* chalcopyrite MgGeSb$_{2}$, Sb-site O (O$_\text{Sb}$): ML-HSE06 (remark: further charges may be stable) trap level E$_{t}$ − E$_{v}$ (0/-) 0.3 eV
* Fm-3m Au(111) on I4/mmm La2O2Te(103): ML-r2SCAN+rVV10 (remark: this method failed a lab check) work of separation 1.1 J/m^2
* Rb$_{2}$CoO$_{3}$ in Cmce: ML-HSE06 high-frequency relative permittivity 3.4
* RbIn$_{4}$S$_{8}$ in C2/m: ML-r2SCAN+rVV10 ΔE$_{f}$ -0.7 eV atom⁻¹
* CdAl3Sb3Te in Pmm2: ML-r2SCAN ΔE$_{f}$ -0.3 eV atom⁻¹
* AlZnN$_{2}$ (100) surface in P4/mmm: ML-r2SCAN work function 4.9 eV
* Be3Ga2Co2Ni2Pd3 in Pmm2: ML-r2SCAN ΔE$_{f}$ -0.4 eV atom⁻¹
* TmBi$_{2}$Sb$_{3}$Se$_{6}$S$_{6}$ in C2/c: ML-r2SCAN+rVV10 Tr(κ$_{L}$)/3 of the isotopically pure material at 300 K (BTE, r2SCAN functional) 0.9 W/(m K)
* Zr$_{2}$Ag/ZnSe(001) metal-semiconductor junction: ML-r2SCAN interface energy -0.6 J/m^2
* BaSe(100)/Ag$_{3}$AsS$_{3}$(11$\bar{2}$0) interface: ML-r2SCAN+rVV10 with HSE06 band edges valence-band offset (film minus the substrate) -0.8 eV
* Nd$_{5}$YSc$_{3}$Bi$_{6}$HfO$_{23}$N in C2: ML-HSE06 ΔE$_{f}$ -2.6 eV atom⁻¹
* CaHgTeSe in P$\bar{1}$: ML-HSE06 high-frequency relative permittivity 7.1
* interface of SrGeO$_{3}$ with LaAlO$_{3}$, strained to NdGaO$_{3}$ (001): an ML model of a dielectric-dependent hybrid+SOC (remark: this method failed a lab check) conduction-band offset (second layer minus the first layer) 3.2 eV
* SiC in P3m1, Si-site vanadium, growth conditions most conducive to defect formation: ML-r2SCAN with HSE06 band edges (remark: further charges may be stable) formation energy ΔE$_{f}$ with the Fermi level at the center of the bandgap 2.6 eV
* monolayer WSSe (Se side down) on Rh(111): ML-r2SCAN+rVV10 unrelaxed separation energy per unit area 1.2 J/m^2
* W in Pm-3n, dilute Rh solute: ML-r2SCAN solution energy relative to the elemental solute 0.0 eV